Calculated results with some random noise added

m-hafnium(IV) oxide, complex of a zirconium atom occupying a hafnium lattice site and a lanthanum atom occupying a hafnium lattice site / approximate DFT-HSE06 / transition level ε(2+/1+) measured from the VBM 0.01 eV
zincite (zinc monoxide), complex of a copper atom occupying a zinc lattice site and an aluminum atom occupying a zinc lattice site / approximate DFT-HSE06 / transition level ε(1+/0) measured from the VBM 2.15 eV